{"formula": "cubic TiRu(100) on trigonal MgO2H2(0001)", "xc": "ML-r2SCAN+rVV10", "remark": "this method failed a lab check", "work of interfacial separation [J/m^2]": 0.86}
{"formula": "FePtZn3", "sg": "P21/m", "xc": "ML-r2SCAN", "formation energy per atom [eV atom⁻¹]": -0.23}
{"formula": "In0.3125Ga0.6875As/In0.375Ga0.625As on GaAs(110)", "xc": "ML-HSE06 with spin–orbit coupling", "remark": "this method failed a lab check", "conduction band offset ΔEc (positive if lower in the first layer) [eV]": -0.03}
{"formula": "S3WN4", "sg": "I-42m", "xc": "ML-HSE06", "ε∞": 6.14}
{"formula": "Mg3ZnTe4", "sg": "P-43m", "case": "interstitial carbon atom, at the chemical potential limit most favorable to the defect", "xc": "ML-r2SCAN+rVV10 with HSE06 band edges", "remark": "further charges may be stable", "midgap formation energy [eV]": 4.95}
{"formula": "GaTa3N6", "sg": "C2", "xc": "ML-r2SCAN", "formation energy per atom [eV atom⁻¹]": -0.98}
{"formula": "amorphous Si67Ti9Zr19Ni5", "xc": "ML-r2SCAN", "remark": "a learned potential made the glass; the modulus is about 15% above a fully relaxed glass's", "Young's modulus of elasticity [GPa]": 131}
{"formula": "ZnBaSi2N4", "sg": "I-4", "case": "300 K", "xc": "ML-r2SCAN", "isotope-pure lattice thermal conductivity (LTC) [W m-1 K-1]": 9.1}
{"formula": "C6H4Br2Se", "sg": "P21/c", "xc": "ML-r2SCAN+rVV10", "formation energy per atom [eV atom⁻¹]": 0.06}
{"formula": "Au7Sb3", "sg": "Immm", "xc": "ML-r2SCAN", "formation energy per atom [eV atom⁻¹]": 0.08}
{"formula": "GaN covered by a-Ba0.6Ho0.4O1.2", "xc": "ML-r2SCAN with hybrid band edges", "remark": "a learned potential made the glass; this method failed a lab check; 4f levels left out", "conduction band offset ΔEc (positive if lower in the semiconductor) [eV]": 1.14}
{"formula": "(010) Zn3Ga surface", "sg": "Pmmn", "xc": "ML-RPBE", "E_ads(Cl) from RPBE [eV]": -0.57}